Surrogate-model predictions

estimated r2SCAN+rVV10 predicts that Cmcm NbB(111) on Pnma Pt2Ge3(100) has a work of separation (WoS) of 3.4 J m⁻².
estimated r2SCAN+rVV10 predicts that P63/mmc Ti3AlC2(0001) on Fm-3m SnF3(111) (remark: this method failed a lab check: work of separation) has a work of separation (WoS) of 3.52 J m⁻².
estimated r2SCAN+rVV10 gives a film of TiSi2(111) (Fddd) on trigonal BaMg2Bi2(10-11) (remark: this method failed a lab check: work of separation) a work of separation (WoS) of 0.96 J m⁻².
estimated r2SCAN+rVV10 predicts that a film of rhombohedral SrSn2As2(0001) on zinc-blende ZnTe(110) (remark: this method failed a lab check: work of separation) has a work of separation (WoS) of 0.26 J m⁻².